Formula  Space group  System  Theory  Remark  Result
Cr2Fe2GaMgV  P4122, No. 91  -  ML-r²SCAN  -  estimated bandgap 0.00 eV
amorphous B45Si40K15 oxide  -  -  ML-r²SCAN with HSE06's shift  a learned potential made the glass; this method failed a lab check  estimated Tauc gap 7.29 eV
AgZn3AuSe5 (silver zinc gold selenide)  P1, No. 1  -  ML-HSE06  -  ε∞ 8.01
amorphous Cu87Ba13 oxide  -  -  ML-r²SCAN+rVV10  a learned potential made the glass  volumetric mass density 5.55 g/cm3
NaGaW2O8 (sodium gallium tungsten oxide)  P2/c, No. 13  (10-1)-oriented surface, from the bulk band edges  ML-r²SCAN+U  -  E_vac − E_VBM 8.32 eV
AsCdPSi  I212121, No. 24  -  ML-r²SCAN  -  ε∞ (r2SCAN) 10.3
Na3O12Se2Y3  Ia-3d, No. 230  -  ML-HSE06  -  estimated bandgap 4.22 eV
VSi2/InAs (110) interface  -  -  ML-r²SCAN  -  areal energy density of the interface 1.66 J/m^2